Estimates, from a fitted model

For each compound: ML-estimated formation enthalpy [eV per atom]; ML-estimated polycrystalline shear modulus [GPa]; ML-estimated highest zone-centre phonon frequency [cm⁻¹]; ML-estimated indentation hardness [GPa]; ML-estimated thermal conductivity [W/m·K]
tetragonal ScCu3 [#139], -0.21, 42.1, 250, 2.72, 61
Al1.96Fe0.04O3, -3.43, 141, 820, 19.2, 18.5
NiHCl, -0.55, 15.2, 1700, 2.03, 3.86
CsBa2Sn3F15, -3.16, 17.6, 600, 2.23, 1.02
Ni2Sb, -0.23, 53, 260, 4.20, 30.3
RbCaYb2NO7, -2.65, 38.5, 1100, 4.75, 2.13
Rb4CaFeF9, -3.17, 19.9, 490, 1.80, 1.31
tetragonal CrAu [#123], -0.06, 63, 210, 2.67, 43.6
CdH3, 0.25, 11.3, 2000, 1.29, 2.62
Zn2SO5, -1.74, 28.3, 1300, 3.92, 2.44
TbOF, -4.21, 70, 490, 6.1, 5.00
Cs2LiErCl6, -2.50, 12.1, 280, 0.86, 0.73
Na6Te2Mo4O21 [P-1], -1.90, 24.9, 940, 2.87, 1.69
Lu3Co2IO7, -2.68, 53, 690, 7.7, 2.12
Ni2IrO4, -1.10, 60, 680, 9.1, 6.8
La3Si4, -0.77, 42.2, 370, 5.5, 4.42
SiZn, 0.01, 46.0, 350, 5.2, 18.4
I3CdRb, -1.13, 7.0, 150, 0.51, 0.372
MgAs2, -0.41, 19.6, 310, 3.43, 3.98
Te0.02Se0.98, 0.03, 9.9, 240, 0.56, 1.15
Ru0.297Pd0.693Te0.31Bi0.7, -0.27, 22.7, 210, 2.69, 8.5
Cs2LaAgI6, -1.52, 6.6, 150, 0.78, 0.295
monoclinic K10Ge2O9 [#14], -1.84, 13.9, 690, 1.93, 1.35
Ni4O(MoO3)3, -1.65, 73, 750, 8.4, 7.0